Estimates, from a fitted model

Columns: ML-estimated volume per atom [Å³]; ML-estimated thermal conductivity κ [W/(m K)]; ML-estimated hardness H [GPa]; ML-estimated linear thermal expansion coefficient [10⁻⁶/K]
Sn2In2O7 | 12.0, 4.38, 11.6, 8.6
Cu2Zr | 15.3, 21.8, 4.80, 12.0
K2.25Rb0.75Fe5P6O24 | 13.3, 3.46, 6.8, 10.8
SrBaB5H2ClO10 | 11.3, 1.83, 4.65, 15.6
V2ErH3O8 | 11.3, 2.65, 4.54, 9.6
TeSe7F2 [Pnma] | 25, 0.79, 1.05, 24.7
WIn2O6 | 12.1, 10.2, 7.8, 5.8
AgSrN | 19.7, 2.66, 3.04, 14.4
Hf2HPbSN3 | 14.8, 2.99, 6.1, 8.7
Al5La10I4 | 32, 7.0, 2.20, 14.0
ordered Na1.5K1.5FeF6 | 14.7, 2.23, 2.00, 22.2
Co2H10Na12S2O11 | 12.7, 1.95, 1.65, 23.1
Ni2Si0.9Ge0.1 [Pnma] | 11.1, 24.4, 6.5, 13.9
AsSi2Te2 | 28, 2.46, 2.50, 12.3
Te2Sr | 35, 1.42, 1.71, 17.6
Al2ZnI0.15Br7.85 | 33, 0.64, 0.78, 26.5
CoTbK2Si4O12 | 14.1, 1.99, 7.1, 9.6
GdPSe2O8 | 13.6, 1.78, 4.25, 13.5
ZnS0.95O0.05 | 19.4, 9.0, 2.35, 7.1
Pd2NiLaH7 | 9.1, 15.8, 2.91, 18.0
YSr16O44 | 14.7, 1.35, 3.49, 19.7
KTmW2O8 | 13.0, 2.91, 4.43, 10.3
NdBN2 | 12.2, 5.0, 11.4, 9.9
Bi3F8 | 13.1, 1.19, 1.44, 21.8
C48H20Cl1.2Br2.8 | 11.4, 3.97, 2.02, 34.7
CeZn3Au2 | 18.6, 18.9, 3.74, 15.3
PtZnEu2Sr2O8 | 13.5, 2.03, 7.7, 10.1
H4SiTe2O10 | 10.4, 2.55, 3.87, 16.4
Ca3AsI3 | 35, 1.41, 1.68, 20.9
Co2Sr3Ge3O12 | 13.1, 3.07, 8.4, 9.3
HN3ClO [P21/c] | 14.3, 1.49, 0.62, 36.9
TbKGeSe4 | 29, 1.01, 2.00, 18.0